Surrogate-model predictions

LaPb3(111) on a BAs(111)B substrate by ML-predicted r²SCAN+rVV10 (remark: this method failed a lab check: work of separation) → ideal work of separation 1.7 J/m^2